terbium metaborate (TbB3O6) in P1, No. 1 / ML-DFT-HSE06 / clamped-ion dielectric permittivity ε(∞) 2.84
Co2S4Zn in R3m, No. 160 / ML-DFT-r2SCAN / electronic contribution to the dielectric constant from r2SCAN 14.4
O4SnTi in Pca21, No. 29 / ML-DFT-r2SCAN / electronic contribution to the dielectric constant from r2SCAN 5.17
Ce2N6Sr3Th in P63mc, No. 186 / ML-DFT-r2SCAN / clamped-ion dielectric permittivity ε(∞) 7.74